Crystal  Theory  Remark  Ideal work of separation [J m-2]
ZnAsSe$_{3}$ homobilayer  ML-r2SCAN+rVV10  this method failed a lab check  0.27
TaTe$_{4}$I homobilayer  ML-r2SCAN+rVV10  this method failed a lab check  0.29
NbNiTe$_{5}$ homobilayer  ML-r2SCAN+rVV10  this method failed a lab check  0.35
bilayer GeCN2H3  ML-r2SCAN+rVV10  this method failed a lab check  0.27
TaFe$_{2}$S$_{3}$ homobilayer  ML-r2SCAN+rVV10  this method failed a lab check  0.33
LiNH$_{3}$I homobilayer  ML-r2SCAN+rVV10  this method failed a lab check  0.27
AuAgF$_{4}$ homobilayer  ML-r2SCAN+rVV10  this method failed a lab check  0.35
YRbAs$_{2}$Se$_{6}$ homobilayer  ML-r2SCAN+rVV10  this method failed a lab check  0.25
ScAgP$_{2}$Se$_{6}$ homobilayer  ML-r2SCAN+rVV10  this method failed a lab check  0.25
BiOI homobilayer  ML-r2SCAN+rVV10  this method failed a lab check  0.27
bilayer Al2O5  ML-r2SCAN+rVV10  this method failed a lab check  0.45
SrP$_{2}$F$_{12}$ homobilayer  ML-r2SCAN+rVV10  this method failed a lab check  0.20